Estimates from a network trained on simulations (not first-principles results):

Task: estimate the ML-r2SCAN+rVV10 with HSE06 band edges result for the Ir(111)/Nb2O5(100) interface.
Answer: Schottky barrier Φ_n 0.80 eV

Task: estimate the ML-r2SCAN+rVV10 with HSE06 band edges result for Nb(110) on TiO2-ended SrTiO3(001) (cubic perovskite structure).
Answer: Schottky barrier Φ_n 0.06 eV

Task: estimate the ML-r2SCAN+rVV10 with HSE06 band edges result for the Ni(001)/CaTiO3(100) interface.
Answer: Schottky barrier Φ_n 0.25 eV

Task: estimate the ML-r2SCAN+rVV10 with HSE06 band edges result for the Ga(010)/BaF2(111) interface.
Answer: Schottky barrier Φ_n 3.25 eV

Q: What does ML-r2SCAN+rVV10 with HSE06 band edges give for Cu(111) on CeO2(110) (fluorite structure)?
A: The Schottky barrier Φ_n is 0.94 eV.

Q: What does ML-r2SCAN+rVV10 with HSE06 band edges give for the Bi(0001)/SrO(001) interface?
A: The Schottky barrier Φ_n is 3.16 eV.

Q: What does ML-r2SCAN+rVV10 with HSE06 band edges give for the CuZn(110)/rutile-type GeO2(110) interface?
A: The Schottky barrier Φ_n is 0.63 eV.

Task: estimate the ML-r2SCAN+rVV10 with HSE06 band edges result for the Be(0001)/MgF2(100) interface.
Answer: Schottky barrier Φ_n 3.46 eV

Q: What does ML-r2SCAN+rVV10 with HSE06 band edges give for the Sn(100)/NaCl(110) interface?
A: The Schottky barrier Φ_n is 2.96 eV.

Task: estimate the ML-r2SCAN+rVV10 with HSE06 band edges result for the Cu(001)/InTaO4(−111) interface.
Answer: Schottky barrier Φ_n 1.97 eV

Task: estimate the ML-r2SCAN+rVV10 with HSE06 band edges result for W(110) on In2O3(01−12) (corundum structure).
Answer: Schottky barrier Φ_n -0.62 eV

Task: estimate the ML-r2SCAN+rVV10 with HSE06 band edges result for the Ir(001)/SrMoO4(001) interface.
Answer: Schottky barrier Φ_n 1.40 eV